ML-r²SCAN predicts that tetragonal Ba3SrTi4O12 (I4mm, no. 107) has an electron effective mass m* of 0.75 m_e.
ML-r²SCAN predicts that monoclinic La2BiH3 (C2/m, no. 12) has an electron effective mass m* of 0.54 m_e.
ML-r2SCAN+rVV10 predicts that BiGa2AlSe6 (C2/c) has an electron effective mass m* of 0.56 m_e.
ML-r²SCAN predicts that orthorhombic NaBi2HO3 (Immm, no. 71) has an electron effective mass m* of 0.36 m_e.